RhPCl2 (space group P3m1, no. 156) by ML-r2SCAN+rVV10 → E_f -0.9 eV/atom
Ni5Zn2(BO3)4F2 (space group C2/c, no. 15), T/K = 300 by ML-DFT-r2SCAN → phonon thermal conductivity of the isotopically pure crystal 5 W/mK